These calculated values have been blurred a little, so none is exact

Task: estimate the approximate hybrid DFT (HSE06) result for an yttrium–scandium defect pair (Y_Hf–Sc_Hf) in ferroelectric orthorhombic HfO2 (remark: the host may rearrange around Sc_Hf–Y_Hf(0)).
Answer: transition level above valence band (0/-2) 0.78 eV

Task: estimate the approximate hybrid DFT (HSE06) result for an yttrium–gallium defect pair (Y_Zr–Ga_Hf) in ordered Hf0.5Zr0.5O2 (Pc) (ordered alloy) (remark: the host may rearrange around Ga_Hf–Y_Zr(+2); the host may rearrange around Ga_Hf–Y_Zr(+1)).
Answer: transition level above valence band (+2/+1) 0.65 eV